Estimated by a model fitted to DFT

| compound | method | remark | W_sep [J m⁻²] |
|---|---|---|---|
| Cu(100)/CaCrO4(101) | ML-estimated r²SCAN+rVV10 | this method failed a lab check: work of separation | 0.83 |
| TaNi3(001)/Cu(100) | ML-estimated r²SCAN+rVV10 | - | 3.91 |